Machine-learning estimates, not calculations

Fe(110) (Im-3m)/Co2Si(001) (Pnma) stack by estimated r²SCAN+rVV10 -> work of separation 4.24 J/m²